The numbers that follow are not calculations or measurements: all are machine-learned estimates of what the specified method would give. Some random noise has been added.

Property: best-site segregation energy (interface minus semiconductor interior); system: a single Ni interstitial located at the Ge(110)/Ru2Si (Co2Si type) boundary (remark: an idealized interface); ML-r2SCAN value: -2.3 eV.
Density functional theory with ML-r2SCAN puts the energy of segregation (dopant at the optimal interface site minus dopant in the semiconductor) for Sn substituting for Si at the buried interface of GdSi-covered SiGe(110) (remark: an idealized interface) at -0.3 eV.
The table lists the ML-r2SCAN segregation energy per atom (most stable interface position minus a position inside the semiconductor) for the vanadium interstitial at the junction of amorphous HfO2 and Si(001) (remark: an idealized interface; a learned potential made the glass) as 0.10 eV.
Next is a single Pd interstitial at the interface of PtGa2 (fluorite type) on Ge(111) (remark: an idealized interface), where ML-r2SCAN puts the segregation energy per atom (most stable interface position minus a position inside the semiconductor) at about -1.5 eV.
The table lists the ML-r2SCAN segregation energy per dopant atom for an interstitial Fe atom at the junction of Pd3Sn and SiGe(001) (remark: an idealized interface) as -1.5 eV.
With exchange and correlation described by ML-r2SCAN, the segregation energy (dopant energy at the best interface site minus that inside the semiconductor) for a single H interstitial where EuSi2 meets Si(001) (remark: an idealized interface) is -1.68 eV.
For an extra Cu atom between lattice sites at the buried interface of Pt3Si (cementite type)-covered SiGe(110) (remark: an idealized interface), ML-r2SCAN gives the bulk-to-interface transfer energy (dopant energy at the best interface site minus that in the semiconductor) as -2.64 eV.
As for Zn substituting for Ge at the boundary between Ge(110) and a film of Yb (fcc) (remark: an idealized interface), the interfacial segregation energy with ML-r2SCAN comes out at about -0.95 eV.
[ML-r2SCAN] The interfacial segregation energy for substitutional S at the buried interface of TiNi2Ga (relaxed from COD 1522461)-covered Si(111) (remark: an idealized interface) is -1.17 eV.
Using ML-r2SCAN, we find that the best-site segregation energy (interface minus semiconductor interior) for P on a host lattice site at the interface of amorphous HfO2 on Ge(001) (remark: an idealized interface; a learned potential made the glass) is -1.3 eV.
The value we adopt for the ML-r2SCAN segregation energy of PdSn4 on Si(110) with the C_Si substitutional defect at the interface (remark: an idealized interface) is -0.9 eV.
With exchange and correlation described by ML-r2SCAN, the dopant segregation energy (positive if the dopant prefers the semiconductor interior to every interface site) for one Mn atom in an interstitial position at the interface of Ge(110) with an overlayer of TiSi (remark: an idealized interface) is about -3.14 eV.
